Calculated results with some random noise added

| crystal | symmetry | system | functional | remark | result |
|---|---|---|---|---|---|
| cubic Y2O3 | Ia-3 | nearest-neighbour pair of one F atom in place of a host O atom and F substituting for O | approximate HSE06 | - | binding energy of the 0 complex 0.57 eV |
| baddeleyite-type HfO2 | - | nearest-neighbour configuration of the Al-on-Hf substitution and Ca on the Hf sublattice | approximate HSE06 | the host may rearrange around Al_Hf–Ca_Hf(-1); the host may rearrange around Ca_Hf(0) | binding energy of the complex formed via Al_Hf(-1) + Ca_Hf(0) → Al_Hf–Ca_Hf(-1) 1.22 eV |
| bulk 2H-WSe2 | - | complex of an empty W lattice site and the V_W defect at nearest-neighbour separation | approximate HSE06 | the host may rearrange around v_W–v_W(-1) | binding energy evaluated at mid-gap 2.08 eV |
| bulk 2H-MoS2 | - | P_S-H_i complex | approximate HSE06 | - | binding energy when E_F lies at the conduction band's bottom 0.86 eV |
| 4H-SiC | - | H interstitial directly beside a single P atom replacing Si | approximate HSE06 | - | binding energy (Fermi level at the conduction band's bottom) 0.39 eV |
| Ge-I | - | one Al atom in place of a host Ge atom and substitutional In on the Ge site side by side | approximate HSE06 | - | neutral binding energy -0.23 eV |
| silicon | - | B on Si's site next to N on Si's site | approximate HSE06 | - | binding energy with pair and constituents neutral 1 eV |
| theta-Al2O3 | - | H at an interstitial site with Hf substituting for Al as its nearest neighbour | approximate HSE06 | - | binding energy at E_F = the conduction band's bottom -0.04 eV |